Learned estimates of DFT results for real and hypothetical materials (not simulated directly).

HfO2–TiO2 glass (78 mol% HfO2, 22 mol% TiO2)
functional: ML-r2SCAN+rVV10
remark: a learned potential made the glass
formation energy E_f: -3.65 eV per atom

GeO2–SrO glass (86 mol% GeO2, 14 mol% SrO)
functional: ML-r2SCAN+rVV10
remark: a learned potential made the glass
formation energy E_f: -1.91 eV per atom

amorphous Co75Hf11P14
functional: ML-r²SCAN
remark: a learned potential made the glass
formation energy E_f: -0.17 eV per atom

SiO2–In2O3 glass (91.9 mol% SiO2, 8.1 mol% In2O3)
functional: ML-r2SCAN+rVV10
remark: a learned potential made the glass
formation energy E_f: -2.77 eV per atom

Al0.58Hf0.42O0.8N0.61 glass
functional: ML-r2SCAN+rVV10
remark: a learned potential made the glass
formation energy E_f: -2.55 eV per atom

Ta2O5–ZrO2–In2O3–WO3 glass (57 mol% Ta2O5, 21.5 mol% ZrO2, 8.3 mol% In2O3, 13.2 mol% WO3)
functional: ML-r2SCAN+rVV10
remark: a learned potential made the glass
formation energy E_f: -2.94 eV per atom

Co59B28P13 glass (at.%)
functional: ML-r²SCAN
remark: a learned potential made the glass
formation energy E_f: -0.11 eV per atom

Mg9Ge44Se47 glass (at.%)
functional: ML-r2SCAN+rVV10
remark: a learned potential made the glass
formation energy E_f: -0.27 eV per atom

amorphous Si39Zr33La28 oxynitride with 39% N
functional: ML-r2SCAN+rVV10
remark: a learned potential made the glass
formation energy E_f: -2.66 eV per atom

amorphous H30C34Si21O15 at 2.336 g/cm³
functional: ML-r2SCAN+rVV10
remark: a learned potential made the glass
formation energy E_f: -0.52 eV per atom

HfO2–Al2O3–Ta2O5 glass (62.1 mol% HfO2, 22.8 mol% Al2O3, 15.2 mol% Ta2O5)
functional: ML-r2SCAN+rVV10
remark: a learned potential made the glass
formation energy E_f: -3.41 eV per atom

Ta2O5–ZrO2–HfO2–Lu2O3 glass (26.2 mol% Ta2O5, 36.2 mol% ZrO2, 29.5 mol% HfO2, 8.1 mol% Lu2O3)
functional: ML-r2SCAN+rVV10
remark: a learned potential made the glass
formation energy E_f: -3.43 eV per atom

As31Te52Se17 glass (at.%)
functional: ML-r2SCAN+rVV10
remark: a learned potential made the glass
formation energy E_f: 0.09 eV per atom

amorphous Zr80Ba17Hf3 oxide
functional: ML-r2SCAN+rVV10
remark: a learned potential made the glass
formation energy E_f: -3.63 eV per atom

TiO2–Nb2O5 glass (93.6 mol% TiO2, 6.4 mol% Nb2O5)
functional: ML-r2SCAN+rVV10
remark: a learned potential made the glass
formation energy E_f: -3.23 eV per atom

SiO2–Al2O3–CaO glass (50.9 mol% SiO2, 24.2 mol% Al2O3, 24.8 mol% CaO)
functional: ML-r2SCAN+rVV10
remark: a learned potential made the glass
formation energy E_f: -3.17 eV per atom

HfO2–SiO2–Al2O3 glass (79.8 mol% HfO2, 16.6 mol% SiO2, 3.6 mol% Al2O3)
functional: ML-r2SCAN+rVV10
remark: a learned potential made the glass
formation energy E_f: -3.57 eV per atom

Ni75Si25 glass
functional: ML-r²SCAN
remark: a learned potential made the glass
formation energy E_f: -0.32 eV per atom

Ta2O5–SiO2 glass (68.1 mol% Ta2O5, 31.9 mol% SiO2)
functional: ML-r2SCAN+rVV10
remark: a learned potential made the glass
formation energy E_f: -3.01 eV per atom

Si0.79Al0.21O1.6N0.2 glass
functional: ML-r2SCAN+rVV10
remark: a learned potential made the glass
formation energy E_f: -2.74 eV per atom

amorphous Bi39Fe34Al27 oxide
functional: ML-r2SCAN+rVV10
remark: a learned potential made the glass
formation energy E_f: -2.06 eV per atom

In2O3–Ta2O5–Sc2O3 glass (78 mol% In2O3, 14 mol% Ta2O5, 8 mol% Sc2O3)
functional: ML-r2SCAN+rVV10
remark: a learned potential made the glass
formation energy E_f: -2.18 eV per atom

Si0.78B0.13Ca0.09O0.92N0.62 glass
functional: ML-r2SCAN+rVV10
remark: a learned potential made the glass
formation energy E_f: -2.12 eV per atom

amorphous Mo71Ta19Bi10
functional: ML-r²SCAN
remark: a learned potential made the glass
formation energy E_f: 0.33 eV per atom

GeO2–Bi2O3–SiO2 glass (77.7 mol% GeO2, 14.3 mol% Bi2O3, 8 mol% SiO2)
functional: ML-r2SCAN+rVV10
remark: a learned potential made the glass
formation energy E_f: -1.72 eV per atom

ZrO2–TiO2–Ta2O5 glass (57.1 mol% ZrO2, 33 mol% TiO2, 9.9 mol% Ta2O5)
functional: ML-r2SCAN+rVV10
remark: a learned potential made the glass
formation energy E_f: -3.44 eV per atom

Si55C45 glass (mass density 2.500 g cm⁻³)
functional: ML-r2SCAN+rVV10
remark: a learned potential made the glass
formation energy E_f: 0.29 eV per atom

TiO2–SiO2–Al2O3 glass (58.8 mol% TiO2, 28.2 mol% SiO2, 13 mol% Al2O3)
functional: ML-r2SCAN+rVV10
remark: a learned potential made the glass
formation energy E_f: -3.17 eV per atom

amorphous Ge19Se57S24
functional: ML-r2SCAN+rVV10
remark: a learned potential made the glass
formation energy E_f: -0.09 eV per atom

Sn17Ge36S47 glass (at.%)
functional: ML-r2SCAN+rVV10
remark: a learned potential made the glass
formation energy E_f: -0.22 eV per atom

B2O3–MgO–Al2O3–SiO2 glass (52.8 mol% B2O3, 30.9 mol% MgO, 9.8 mol% Al2O3, 6.5 mol% SiO2)
functional: ML-r2SCAN+rVV10
remark: a learned potential made the glass
formation energy E_f: -2.71 eV per atom

Y2O3–Al2O3–MgO glass (79.8 mol% Y2O3, 12.5 mol% Al2O3, 7.7 mol% MgO)
functional: ML-r2SCAN+rVV10
remark: a learned potential made the glass
formation energy E_f: -3.71 eV per atom